Estimates for ideal, clean interfaces

ML-predicted r²SCAN+rVV10 predicts that Fm$\bar{3}$m YSe(100) grown on I4$_{1}$/amd ScPO$_{4}$(110) (remark: this method failed a lab check: work of separation) has a work of separation of 0.72 J/m².
ML-predicted r²SCAN+rVV10 predicts that Pm$\bar{3}$m Cu$_{3}$Au(100) grown on I4$_{1}$/amd Mo$_{2}$N(001) has a work of separation of 3.1 J/m².